Calculated results with some random noise added

approximate HSE06 predicts that La on Zr's site next to Ti on Zr's site in monoclinic ZrO2 (P21/c) has a -1/-2 ionization level above the VBM of 4.22 eV.

approximate HSE06 predicts that Ge on Al's site next to N on O's site in α-Al2O3 has a thermodynamic charge transition level (+1/0) from the valence band of 1.76 eV.

approximate HSE06 predicts that the nearest-neighbour pair of the Re_W substitutional defect and C substituting for S in tungstenite (WS2) (P63/mmc) (remark: the donor level of Re_W is probably too deep) has a reaction energy gain for C_S(-1) + Re_W(0) → C_S–Re_W(-1) of 0.65 eV.

approximate HSE06 gives the C_As-Si_As complex in cubic BAs (F-43m) an equilibrium binding energy at the valence band's top of -0.46 eV.

approximate HSE06 predicts that Mg on Al's site next to a vacancy of N in wurtzite AlN has a binding energy (positive if they attract) (Mg_Al(-1) + v_N(-1) → Mg_Al–v_N(-2)) of -0.07 eV.

approximate HSE06 predicts that a Ga atom occupying a Sn site next to a Zn atom occupying a Sn site in tetragonal rutile SnO2 has a transition level above valence band (-2/-3) of 2.25 eV.

approximate HSE06 predicts that a complex of beryllium on the silicon site and substitutional titanium on the silicon sublattice in 4H-SiC (P63mc) has a binding energy (attraction positive) for Be_Si(0) + Ti_Si(0) → Be_Si–Ti_Si(0) of -0.24 eV.

approximate HSE06 predicts that the V_Hf defect directly beside an interstitial H atom in monoclinic HfO2 (remark: the host may rearrange around v_Hf–H_i(0); the host may rearrange around v_Hf(0)) has a binding energy with pair and constituents neutral of 5.61 eV.

approximate HSE06 predicts that Ga at a site normally held by Mg with Ga at a site normally held by Mg as its nearest neighbour in MgO (Fm-3m) has a ε(0/-2) above the valence band maximum of 5.8 eV.

approximate r2SCAN gives As_Ge + V_Ge complex in charge state -2 in Ge (Fd-3m) (diamond-cubic, unpaired electrons: 1) (remark: At the lowest form or the saddle a carrier is only weakly bound, and spreads over much of the supercell; The program warned of excitonic_instability at the lowest form or on the highest hop, so an electronic state may not be the lowest) an energy barrier for diffusion (excluding formation) (in all three dimensions) of 1.02 eV.

approximate HSE06 predicts that a complex of Zn at a Ga site and a Be_i interstitial in wurtzite GaN (P63mc) has a binding energy in the neutral charge state of 4.62 eV.

approximate HSE06 predicts that Ga in place of one Hf atom next to Sr replacing a Hf atom in Hf0.5Zr0.5O2 in hafnia's polar orthorhombic form, with Hf and Zr in alternate (001) planes (remark: the host may rearrange around Ga_Hf–Sr_Hf(-1)) has a binding energy associated with Ga_Hf(-1) + Sr_Hf(0) → Ga_Hf–Sr_Hf(-1) of 1.61 eV.